Learned estimates of DFT results for materials that may not exist

* La3 Pt4 Sn4 (I-43m): ML-r²SCAN ε_2 at 1.25 eV excluding the intraband (Drude) term 21
* Co3 La1 Mo2 (P6_3/mmc): ML-r²SCAN ε_2 at 1.25 eV excluding the intraband (Drude) term 45
* ZrRhSb (P-62m): ML-r²SCAN ε_2 at 1.25 eV excluding the intraband (Drude) term 23
* Cr1 La1 Mg6 (Amm2): ML-r²SCAN ε_2 at 1.25 eV excluding the intraband (Drude) term 39
* La2 P3 Pd6 (P2_1/m): ML-r²SCAN ε_2 at 1.25 eV excluding the intraband (Drude) term 23
* Al1 Mn2 Zn1 (Pmmm): ML-r²SCAN ε_2 at 1.25 eV excluding the intraband (Drude) term 26
* Al2 Ga4 Mg1 Sc1 (P4/mmm): ML-r²SCAN ε_2 at 1.25 eV excluding the intraband (Drude) term 52
* Ca5 La1 Mg6 (Immm): ML-r²SCAN ε_2 at 1.25 eV excluding the intraband (Drude) term 15
* Ca3 Cu3 Ga8 (Immm): ML-r2SCAN+rVV10 ε_2 at 1.25 eV excluding the intraband (Drude) term 31
* Sc7Ta3Nb2Al5Ga (P-3m1): ML-r²SCAN ε_2 at 1.25 eV excluding the intraband (Drude) term 32
* Be2Nb3GeRhC2 (P63/mmc): ML-r²SCAN ε_2 at 1.25 eV excluding the intraband (Drude) term 36
* Y2Sc2TeOs (Pmmm): ML-r²SCAN ε_2 at 1.25 eV excluding the intraband (Drude) term 19